# Learned estimates of DFT results for possibly hypothetical materials (not first-principles results)

formula & symmetry & case & functional & remark & result \\
\hline
amorphous Y0.6Zr0.4S1.7 on 4H-SiC & - & - & ML-r²SCAN with hybrid band edges & a learned potential made the glass; this method failed a lab check & conduction band offset of Y$_{0.6}$Zr$_{0.4}$S$_{1.7}$ with respect to 4H-SiC -0.1 eV \\
B$_3$Ir$_2$Rh (061) surface & Cmcm & - & ML-DFT-r2SCAN & - & surface energy per unit area 1.8 J m⁻² \\
Al$_2$CaLa$_3$O$_9$S$_4$Sc$_3$ & P3m1 & - & ML-DFT-HSE06 & - & predicted energy gap 3.4 eV \\
Na6Li3AlGa2Ge & Imm2 & - & ML-DFT-r2SCAN & - & K$_0$ 20 GPa \\
Ba5(GaO3)3Br & C2221 & - & ML-DFT-HSE06 & - & optical permittivity ε$_{opt}$ 3.4 \\
B$_6$O$_{12}$W & R-3 & - & ML-DFT-r2SCAN & - & ε$_{elec}$ from r2SCAN 3.0 \\
Ag$_2$CaSi$_2$ & P4/nmm & - & ML-DFT-r2SCAN & - & K$_0$ 80 GPa \\
O$_{48}$SbW$_{12}$Y$_{11}$ & P1 & - & ML-r²SCAN+U+rVV10 & - & hole effective mass 11 m₀ \\
amorphous Si$_{27.3}$Ge$_6$O$_{66.7}$ & - & - & ML-r²SCAN+rVV10 & a learned potential made the glass & energy of formation -2.7 eV per atom \\
fcc Au(100) contact on cubic TiCoSb(110) & - & - & ML-r²SCAN+rVV10 with HSE06 band edges & this method failed a lab check & barrier height Φ$_{Bn}$ 0.7 eV \\
Cu$_2$GeO$_4$Zn & C2/m & - & ML-DFT-r2SCAN & without LO-TO splitting & ω$_{max}$(Γ) 718 cm^-1 \\
ZrN(100)/ML PbI$_2$ junction & - & - & ML-r²SCAN+rVV10 with HSE06 band edges & this method failed a lab check & barrier height Φ$_{Bn}$ 0.5 eV \\
Hf$_5$Se$_{19}$Si$_3$Tm$_{15}$ & C2/m & - & ML-DFT-r2SCAN & - & formation enthalpy -1.8 eV per atom \\
In4GaN5 & I-4 & neutral Ga vacancy, Ga-rich & ML-DFT-r2SCAN & - & formation energy E$_f$ 6.3 eV \\
O$_7$Sc$_8$ (011) surface & P2/c & - & an ML model of the study of adsorption in HSE06 (starting from r²SCAN's structures) & - & HSE06 adsorption energy of S -3.9 eV \\
NiPd$_3$Si$_8$ & P4/mmm & - & ML-DFT-r2SCAN & without LO-TO splitting & ω$_{max}$(Γ) 383 cm^-1 \\